Sr12Zr8Co11Pd2 in I4mm was studied in ML-r2SCAN, where its permittivity at 633 nm (ε1) equals 2.3.
an ordered CdTe$_{0.75}$S$_{0.25}$(11$\bar{2}$0) slab in R3m, no. 160 (from the bulk band edges) was studied in ML-HSE06, where its electron affinity equals 4.60 eV.
Within ML-r2SCAN, Co$_{24}$Fe$_7$Nb in Pm$\bar{3}$m, no. 221 is found to have an interband ε2 (5 eV) of 5.58.
Within ML-PBE0, ordered Hf$_{0.5}$Ti$_{0.5}$O$_2$ in I4$_1$md, no. 109 is found to have a net magnetic moment of 0.000 μB/atom.